A fitted model's guesses for real and hypothetical materials (not first-principles results)

ML-r2SCAN+rVV10 predicts that Li2Co3NbO8 (space group P4332) has a valence-band hole effective mass of 10.7 m_0.
ML-r2SCAN+rVV10 predicts that H2 Na1 S2 Tl1 (space group I4/m) has a valence-band hole effective mass of 0.94 m_0.
ML-r2SCAN+rVV10 gives C₁₃H₁₃NO₂ (space group P2₁) a valence-band hole effective mass of 9.0 m_0.
ML-r2SCAN gives Al1 N2 Sc1 (space group I4₁/a) a valence-band hole effective mass of 1.61 m_0.
ML-r2SCAN+rVV10 predicts that C₉H₈AuCoS₃O₃ (space group Cc) has a valence-band hole effective mass of 7.4 m_0.
ML-r2SCAN+U gives Cr2 In1 O6 Sc1 (space group R3) a valence-band hole effective mass of 5.8 m_0.
ML-r2SCAN predicts that Br1 O4 Tb1 W1 (space group P1̄) has a valence-band hole effective mass of 1.12 m_0.
ML-r2SCAN+U predicts that Co3 Cr4 O24 P6 (space group P1̄) has a valence-band hole effective mass of 11.2 m_0.